Crystal  Functional  Remark  Material density [g/cm3]
Si0.61B0.22Na0.13Ge0.04O1.695 glass  ML-r2SCAN+rVV10  a learned potential made the glass  2.26
Ga0.18Sb0.05Te0.37S0.4 glass  ML-r2SCAN+rVV10  a learned potential made the glass  4.51